amorphous Si-Ca-O-N (cation ratio Si:Ca = 57:43, N/(N+O) = 0.05) was studied in ML-r2SCAN+rVV10 (remark: a learned potential made the glass), where its formation energy relative to the pure elements equals -3.08 eV atom⁻¹.

Within ML-r2SCAN+rVV10, amorphous In64P36 oxide (remark: a learned potential made the glass) is found to have a formation energy relative to the pure elements of -2.13 eV atom⁻¹.

Within ML-r2SCAN+rVV10, amorphous Si:H (49 at.% H, mass density 1.802 g cm⁻³) (remark: a learned potential made the glass) is found to have a formation energy relative to the pure elements of 0.17 eV atom⁻¹.

amorphous Ag–Bi–Se–S (36 at.% Ag, 20 at.% Bi, 26 at.% Se and 18 at.% S) was studied in ML-r2SCAN+rVV10 (remark: a learned potential made the glass), where its formation energy relative to the pure elements equals -0.15 eV atom⁻¹.

amorphous Ti<sub>0.54</sub>In<sub>0.39</sub>Sn<sub>0.07</sub>O<sub>x</sub> was studied in ML-r2SCAN+rVV10 (remark: a learned potential made the glass), where its formation energy relative to the pure elements equals -2.71 eV atom⁻¹.

amorphous Ni67Lu33 oxynitride with 53% N was studied in ML-r2SCAN+rVV10 (remark: a learned potential made the glass), where its formation energy relative to the pure elements equals -1.35 eV atom⁻¹.

amorphous As–Sb–Se (17 at.% As, 32 at.% Sb and 51 at.% Se) was studied in ML-r2SCAN+rVV10 (remark: a learned potential made the glass), where its formation energy relative to the pure elements equals -0.13 eV atom⁻¹.

Within ML-r2SCAN+rVV10, amorphous Si<sub>0.56</sub>Zr<sub>0.28</sub>Sr<sub>0.16</sub>O<sub>x</sub> (remark: a learned potential made the glass) is found to have a formation energy relative to the pure elements of -3.24 eV atom⁻¹.

Within ML-r2SCAN+rVV10, amorphous Sb92Na8 oxide (remark: a learned potential made the glass) is found to have a formation energy relative to the pure elements of -1.47 eV atom⁻¹.

amorphous Sn55Ge36Hf9 oxide was studied in ML-r2SCAN+rVV10 (remark: a learned potential made the glass), where its formation energy relative to the pure elements equals -1.87 eV atom⁻¹.

amorphous Hf-Y-Si-O-N (cation ratio Hf:Y:Si = 58:29:13, N/(N+O) = 0.31) was studied in ML-r2SCAN+rVV10 (remark: a learned potential made the glass), where its formation energy relative to the pure elements equals -3.03 eV atom⁻¹.

Within ML-r2SCAN+rVV10, amorphous Ag6Ge48Te46 (remark: a learned potential made the glass) is found to have a formation energy relative to the pure elements of 0.09 eV atom⁻¹.

Within ML-r2SCAN+rVV10, amorphous Si<sub>0.75</sub>Li<sub>0.13</sub>Bi<sub>0.12</sub>O<sub>x</sub> (remark: a learned potential made the glass) is found to have a formation energy relative to the pure elements of -2.76 eV atom⁻¹.

amorphous Co–Sc–Ta (72 at.% Co, 15 at.% Sc and 13 at.% Ta) was studied in ML-r2SCAN meta-GGA (remark: a learned potential made the glass), where its formation energy relative to the pure elements equals -0.01 eV atom⁻¹.

Within ML-r2SCAN+rVV10, amorphous Hf<sub>0.41</sub>Al<sub>0.38</sub>Ge<sub>0.21</sub>O<sub>x</sub> (remark: a learned potential made the glass) is found to have a formation energy relative to the pure elements of -3.10 eV atom⁻¹.

amorphous Co–Ta–P–C (65 at.% Co, 6 at.% Ta, 23 at.% P and 6 at.% C) was studied in ML-r2SCAN meta-GGA (remark: a learned potential made the glass), where its formation energy relative to the pure elements equals -0.14 eV atom⁻¹.

amorphous B74C16N10 at 1.921 g/cm³ was studied in ML-r2SCAN+rVV10 (remark: a learned potential made the glass), where its formation energy relative to the pure elements equals 0.14 eV atom⁻¹.

amorphous In59Sn28Zn7Si6 oxide was studied in ML-r2SCAN+rVV10 (remark: a learned potential made the glass), where its formation energy relative to the pure elements equals -1.84 eV atom⁻¹.

Within ML-r2SCAN+rVV10, amorphous Si<sub>0.5</sub>Mg<sub>0.44</sub>Y<sub>0.06</sub>O<sub>x</sub> (remark: a learned potential made the glass) is found to have a formation energy relative to the pure elements of -3.05 eV atom⁻¹.

Within ML-r2SCAN+rVV10, amorphous Si-Al-Ca-O-N (cation ratio Si:Al:Ca = 92:5:3, N/(N+O) = 0.21) (remark: a learned potential made the glass) is found to have a formation energy relative to the pure elements of -2.51 eV atom⁻¹.

amorphous Si-Hf-O-N (cation ratio Si:Hf = 83:17, N/(N+O) = 0.07) was studied in ML-r2SCAN+rVV10 (remark: a learned potential made the glass), where its formation energy relative to the pure elements equals -2.91 eV atom⁻¹.

Within ML-r2SCAN+rVV10, amorphous Sb–P–Te–S (26 at.% Sb, 28 at.% P, 19 at.% Te and 27 at.% S) (remark: a learned potential made the glass) is found to have a formation energy relative to the pure elements of -0.03 eV atom⁻¹.

Within ML-r2SCAN+rVV10, amorphous In<sub>0.64</sub>Al<sub>0.16</sub>Sn<sub>0.11</sub>Zn<sub>0.09</sub>O<sub>x</sub> (remark: a learned potential made the glass) is found to have a formation energy relative to the pure elements of -1.99 eV atom⁻¹.

amorphous Fe–Zn–Ge–B (77 at.% Fe, 8 at.% Zn, 5 at.% Ge and 10 at.% B) was studied in ML-r2SCAN meta-GGA (remark: a learned potential made the glass), where its formation energy relative to the pure elements equals 0.07 eV atom⁻¹.